| formula | symmetry | functional | result |
|---|---|---|---|
| LaMoSbO<sub>6</sub> | P-1 | ML-DFT-r2SCAN | static ε<sub>r</sub> 17 |
| RbThS2F | P21/m | ML-r2SCAN+rVV10 | bulk elastic modulus 30 GPa |